Estimated by a model fitted to DFT

crystal	symmetry	case	functional	result
SiC	P63mc	vacancy-mediated chlorine diffusion, 4H, on Si's site, paired with a vacancy of Si, charge +1	surrogate r2SCAN	activation energy for migration 5.8 eV
monoclinic HfO2	-	interstitially diffusing Pd [+2]	ML-predicted HSE06	energy barrier for diffusion (excluding formation) 3.75 eV
Al2O3	R-3c	Bi interstitial in the +3 charge state, corundum	surrogate HSE06	kinetic barrier to long-range diffusion 2.77 eV
GeO2	-	Cr in interstitial configuration with charge +1, rutile	surrogate HSE06	migration barrier 0.9 eV